Li$_4$YTaIn$_2$N$_6$ (space group P2$_1$/c) by ML-r2SCAN => static dielectric constant ε$_0$ 20.3
NaBa$_7$Bi$_3$Se$_3$ (space group R3) by ML-r2SCAN => static dielectric constant ε$_0$ 17.9
SrGaSbO (space group P-1) by ML-r2SCAN => static dielectric constant ε$_0$ 14.8
BaSbO2Cl (space group Cmcm) by ML-r2SCAN => static dielectric constant ε$_0$ 11.0
Be$_2$Mg$_2$OTe$_3$ (space group P-4m2) by ML-r2SCAN and PBEsol+U => static dielectric constant ε$_0$ 9.5
Na$_3$InS$_3$ (space group Pmc2$_1$) by ML-r2SCAN and r2SCAN+rVV10 => static dielectric constant ε$_0$ 8.7
TlMo(PO4)3 (space group R-3) by ML-r2SCAN => static dielectric constant ε$_0$ 15.3
Ce$_2$Ti$_6$TlPd$_3$O$_{20}$ (space group Cm) by ML-r2SCAN => static dielectric constant ε$_0$ 53.2
orthorhombic Rb3Ca2PbNF12 (space group Amm2, orthorhombic) by ML-r2SCAN => static dielectric constant ε$_0$ 8.0
Er2SiO5 (space group C2/c) by ML-r2SCAN => static dielectric constant ε$_0$ 10.7
SrPb$_2$Hf$_2$S$_7$ (space group Cmc2$_1$) by ML-r2SCAN and r2SCAN+rVV10 => static dielectric constant ε$_0$ 40.4
Np$_2$TlAg$_2$PbS$_6$ (space group P-1) by ML-r2SCAN and r2SCAN+rVV10 => static dielectric constant ε$_0$ 26.3
Ca2Bi2ZnTi3O12 (space group Cm) by ML-r2SCAN => static dielectric constant ε$_0$ 46.7
Na$_7$TaO$_6$ (space group R3) by ML-HSE06 => static dielectric constant ε$_0$ 8.8
Ag2MgSiO4 (space group Imma) by ML-r2SCAN => static dielectric constant ε$_0$ 10.6
CaCrTi(PO4)3 (space group R3c) by ML-r2SCAN+U and HSE06 => static dielectric constant ε$_0$ 10.4
Rb2SiAs2 (space group Ibam) by ML-r2SCAN and r2SCAN+rVV10 => static dielectric constant ε$_0$ 9.2
Tl$_2$Zn$_3$S$_4$ (space group C222) by ML-r2SCAN and r2SCAN+rVV10 => static dielectric constant ε$_0$ 24.6
Rb$_2$Hg$_3$Ge$_6$Te$_6$Se$_4$ (space group P2$_1$/m) by ML-r2SCAN and r2SCAN+rVV10 => static dielectric constant ε$_0$ 24.4
SrFeP$_2$O$_7$ (space group P2$_1$/c) by ML-r2SCAN+U and HSE06 => static dielectric constant ε$_0$ 7.6
Pr$_2$PdTiO$_6$ (space group P2$_1$) by ML-r2SCAN+U and HSE06 => static dielectric constant ε$_0$ 25.7
Ca2Mn3V4O10 (space group Cmm2) by ML-r2SCAN+U and HSE06 => static dielectric constant ε$_0$ 15.4
NaAl$_3$Cd$_6$Cu$_2$Te$_4$S$_8$ (space group P1) by ML-r2SCAN => static dielectric constant ε$_0$ 9.8
Mg$_2$HfPoO$_6$ (space group R3) by ML-HSE06 => static dielectric constant ε$_0$ 23.7